Machine-learning estimates (not calculations).

Calculations on a Cr₃C₂(001) (Pnma)/BN(0001) (P6₃/mmc) Schottky contact with ML-r2SCAN+rVV10 with HSE06 band edges (remark: this method failed a lab check) yield an n-type Schottky barrier of 2.30 eV.
Calculations on P63/mmc Ti3Al(20-21) on Fm-3m NaCl(110), fit 3 with ML-r2SCAN+rVV10 with HSE06 band edges (remark: this method failed a lab check) yield an n-type Schottky barrier of 1.07 eV.
With ML-r2SCAN+rVV10 with HSE06 band edges, we obtain for a ScGe₂(021) (Cmcm)/BiPO₄(101̄0) (P3₁21) Schottky contact (remark: this method failed a lab check) an n-type Schottky barrier of 1.68 eV.
Calculations on a PtSe₂(0001) (P3̄m1)/GaP(110) (F4̄3m) Schottky contact with ML-r2SCAN+rVV10 with HSE06 band edges (remark: this method failed a lab check) yield an n-type Schottky barrier of 1.34 eV.
With ML-r2SCAN+rVV10 with HSE06 band edges, we obtain for a TiN(100) (Fm3̄m)/MgRh₂O₄(100) (Fd3̄m) Schottky contact (remark: this method failed a lab check) an n-type Schottky barrier of 1.68 eV.
With ML-r2SCAN+rVV10 with HSE06 band edges, we obtain for a WN(101̄2) (P6̄m2)/La₂O₃(0001) (P3̄m1) Schottky contact (remark: this method failed a lab check) an n-type Schottky barrier of 1.57 eV.
With ML-r2SCAN+rVV10 with HSE06 band edges, we obtain for a CoSi₂(110) (Fm3̄m)/BaSe(100) (Fm3̄m) Schottky contact (remark: this method failed a lab check) an n-type Schottky barrier of 1.07 eV.
With ML-r2SCAN+rVV10 with HSE06 band edges, we obtain for a ScGe₂(010) (Cmcm)/CaBr₂(010) (Pnnm) Schottky contact, fit 2 (remark: this method failed a lab check) an n-type Schottky barrier of 1.94 eV.
With ML-r2SCAN+rVV10 with HSE06 band edges, we obtain for a ScPd₃(111) (Pm3̄m)/NaN₃(112̄0) (R3̄m) Schottky contact (remark: this method failed a lab check) an n-type Schottky barrier of 2.05 eV.
With ML-r2SCAN+rVV10 with HSE06 band edges, we obtain for a Pd(100) (Fm3̄m)/MgO₂H₂(0001) (P3̄m1) Schottky contact (remark: this method failed a lab check) an n-type Schottky barrier of 4.68 eV.
With ML-r2SCAN+rVV10 with HSE06 band edges, we obtain for an Al(100) (Fm3̄m)/AgInTe₂(001) (I4̄2d) Schottky contact (remark: this method failed a lab check) an n-type Schottky barrier of 0.36 eV.
Calculations on a Pd₃Sn(100) (Pm3̄m)/CaHBr(001) (P4/nmm) Schottky contact with ML-r2SCAN+rVV10 with HSE06 band edges (remark: this method failed a lab check) yield an n-type Schottky barrier of 1.79 eV.
Calculations on P4/mmm TiAlN2(001) [rock salt (100)] on I-42d ZnSnAs2(110) with ML-r2SCAN+rVV10 with HSE06 band edges (remark: this method failed a lab check) yield an n-type Schottky barrier of 0.26 eV.
With ML-r2SCAN+rVV10 with HSE06 band edges, we obtain for Pm-3m LuMg(110) on P42/mnm ZnSb2O6(100) (remark: this method failed a lab check) an n-type Schottky barrier of -0.66 eV.
With ML-r2SCAN+rVV10 with HSE06 band edges, we obtain for Cmcm LaRh(010) on Pm-3m KMgF3(100) (remark: this method failed a lab check) an n-type Schottky barrier of 2.43 eV.
Calculations on a NiAl(110) (Pm3̄m)/Gd₃GaO₆(110) (Cmc2₁) Schottky contact with ML-r2SCAN+rVV10 with HSE06 band edges (remark: this method failed a lab check; 4f levels left out) yield an n-type Schottky barrier of 1.86 eV.